Formula; Space group; System; Method; Energy to exchange two nearby atoms [eV]
RhIr2Pd; R-3m; Ir and Pd on each other's sites, charge: 0; ML-r²SCAN; -0.01
HfV2O7; Pa-3; V and Hf on each other's sites, charge: 0; ML-r²SCAN; 2.64
ReNiGa2; P42/mnm; Ga and Ni on each other's sites, charge: 0; ML-r²SCAN; 1.51
LaScC2; Pbam; La and Sc on each other's sites, charge: 0; ML-r²SCAN; 1.79
Ag2NiAsS4; C2; Ag and Ni on each other's sites, charge: 0; ML-r²SCAN; 0.25
BeCd7Te8; F-43m; Cd and Be on each other's sites, charge: 0; ML-r²SCAN+rVV10; -0.12
Pd7B4C4; Immm; B and Pd on each other's sites, charge: 0; ML-r²SCAN; 3.59
Fe2Ge; Pnma; Fe and Ge on each other's sites, charge: 0; ML-r²SCAN; 1.16
RaPo; P63/mmc; Po and Ra on each other's sites, charge: 0; ML-r²SCAN; 6.37
Cr4GaAg6; Cmmm; Ga and Cr on each other's sites, charge: 0; ML-r²SCAN; 0.38
KFe2Al9; P6/mmm; Al and Fe on each other's sites, charge: 0; ML-r²SCAN; 2.26
MnCo; Pm-3m; Co and Mn on each other's sites, charge: 0; ML-r²SCAN; 0.54
Li2PaBr6; P42/mnm; Li and Pa on each other's sites, charge: 0; ML-r²SCAN+rVV10; 2.50
HgRhF5; Cmcm; Rh and Hg on each other's sites, charge: 0; ML-r²SCAN+U; 1.67
Ta3MnFe2; Cmmm; Ta and Fe on each other's sites, charge: 0; ML-r²SCAN; 0.80
ScSiN2; P4/mmm; Sc and Si on each other's sites, charge: 0; ML-r²SCAN; -0.68
Be2V3O8; C2/m; V and Be on each other's sites, charge: 0; ML-r²SCAN+U; 1.12
Ag2Ga2SeS3; C2; Ag and Ga on each other's sites, charge: 0; ML-r²SCAN; 1.60
KEuSe2; R-3m; Eu and K on each other's sites, charge: 0; ML-r²SCAN+rVV10; 0.56
ThPd5; Cmcm; Th and Pd on each other's sites, charge: 0; ML-r²SCAN+rVV10; 2.35
Co2NbAl; Fm-3m; Al and Nb on each other's sites, charge: 0; ML-r²SCAN; 1.74
Fe2Pd8Pt; C2/m; Pd and Pt on each other's sites, charge: 0; ML-r²SCAN; 0.00
CaOSi3; I4mm; O and Si on each other's sites, charge: 0; ML-r²SCAN; 3.07
MgC4N6; Pnma; C and N on each other's sites, charge: 0; ML-r²SCAN+rVV10; 2.25
MgHg2Se2S; Cmc21; Hg and Se on each other's sites, charge: 0; ML-r²SCAN+rVV10; 2.48
L21 Pd2MnSn; -; Mn and Pd on each other's sites, charge: 0; ML-r²SCAN; 0.61
CaTi8S16; P-3m1; Ti and S on each other's sites, charge: 0; ML-r²SCAN; 5.25
LiMg4Y3N6; Im-3m; Mg and Li on each other's sites, charge: 0; ML-r²SCAN; 0.23
LaNiAl9; P63/mmc; Ni and Al on each other's sites, charge: 0; ML-r²SCAN; 1.06
Ba3In2P4; C2/c; Ba and In on each other's sites, charge: 0; ML-r²SCAN+rVV10; 2.82
MnAg4Au4; I4/mmm; Ag and Mn on each other's sites, charge: 0; ML-r²SCAN; -0.07
SrCaP2S3O3; C2; P and S on each other's sites, charge: 0; ML-r²SCAN; 3.97